Neutral V_O in LaMgO6PbSb (space group Pc, No. 7) (O-rich) was studied in ML-r2SCAN+rVV10, where its energy of formation equals 4.20 eV.

Neutral V_La in LaRh3 (space group P3m1, No. 156) (La-rich) was studied in ML-r²SCAN, where its energy of formation equals 4.28 eV.